Machine-learned estimates follow: all values approximate what the named method would give, and none is a calculation or measurement. Some random noise has been added.

For a single Se atom replacing Si where Ti$_2$Cu$_3$ (relaxed from COD 1525232) meets Si(110) (remark: an idealized interface), ML-estimated r2SCAN gives the minimum segregation energy (interface minus semiconductor interior, at the most favourable site) as about -2.23 eV.
Entry for the V_Si–Pt_Si center in zinc-blende Si0.5Ge0.5 (ordered alloy phase): ML-estimated HSE06 binding energy Eb (neutral pair from neutral constituents, positive = bound) = 2.62 eV.
For reference, the ML-estimated r2SCAN bulk-to-interface segregation energy for the Li interstitial at the buried interface of TaGe$_2$-covered Si(001) (remark: an idealized interface) is -0.6 eV.
What does ML-estimated r2SCAN give for the minimum segregation energy (interface minus semiconductor interior, at the most favourable site) of the Te_Si substitutional defect at an interface site in the TaRh$_3$/Si(110) stack (remark: an idealized interface)? -2.4 eV.
With the ML-estimated r2SCAN functional, the bulk-to-interface transfer energy (dopant energy at the best interface site minus that in the semiconductor) for an extra Mn atom between lattice sites placed at the Sn-on-Si(110) interface (remark: an idealized interface) works out to about -1.98 eV.
Method: ML-estimated HSE06; property: binding energy (positive if they attract) (between neutral defects); structure: N on O's site next to Ru on Al's site in theta-Al2O3 (C2/m); value: about 1.52 eV.
In this work, the impurity-modified work of separation for Pt(001)/ZnO(10-10) (wurtzite structure) with 4.8 atoms/nm² of F between film and substrate (remark: not checked against measurements) at the ML-estimated r2SCAN level is 0.5 J/m^2.
With ML-estimated HSE06, the association energy for neutral pair from neutral constituents (energy released on pairing) for interstitial B neighboring interstitial N (B(i)–N(i)) in cuprite Cu2O is 4.3 eV.
Within ML-estimated r2SCAN, the segregation energy per atom (most stable interface position minus a position inside the semiconductor) for Se at a site normally held by Si in the interfacial region of Pd$_2$Ge/Si(111) (remark: an idealized interface) comes to about -1.6 eV.
Property: relaxed adhesion energy (work per area to split the interface, minimized over which surface keeps the impurity); system: Pb(111) on TaN(10-10) (tungsten carbide structure) with 8.3e14 atoms/cm² of Mg between them (remark: this method has passed no lab check, and failed one on pairs that react); ML-estimated r2SCAN+rVV10 value: about 1.53 J/m^2.
The table lists the ML-estimated HSE06 binding energy E_b (neutral pair from neutral constituents, > 0 is attractive) for V_O-Cl_i in fluorite CeO2 as 5.0 eV.
